Machine-learning estimates, not calculations

ferroelectric orthorhombic HfO2, nearest-neighbour pair of N occupying one O site and the Lu_Hf substitutional defect | surrogate HSE06 (remark: shallow levels aren't counted) | energy of the +4/+2 transition above the valence band top 1.19 eV